Values estimated by a neural network for real and hypothetical materials:

Calculations on the CdSe/GaAs0.4375P0.1875Sb0.375 heterojunction, strained to ZnTe (001) with ML-HSE06 with spin–orbit coupling (remark: this method failed a lab check) yield a CBO (GaAs0.4375P0.1875Sb0.375 − CdSe) of 0.27 eV.